Surrogate-model predictions

[estimated HSE] 4H-silicon carbide, Mg_Si–Au_C pair: association energy (isolated defects minus complex) for (Au_C-Mg_Si)⁻¹ from Au_C⁰ + Mg_Si⁻¹ = 2.14 eV
[ML-HSE] monoclinic hafnia, W_Hf–Be_Hf pair (remark: shallow levels aren't counted): double acceptor level (-1/-2) above Ev = 4.08 eV